Learned estimates of DFT results for possibly hypothetical materials:

[ML-r²SCAN+rVV10] Ni2PdSr (R-3m): predicted energy gap = 0.0 eV